Approximate values from a learned model for known or invented materials

[ML-r²SCAN+rVV10] I-42d CuAlSe2(110) on F-43m AlP(110) (remark: this method failed a lab check): separation work = 1.75 J/m^2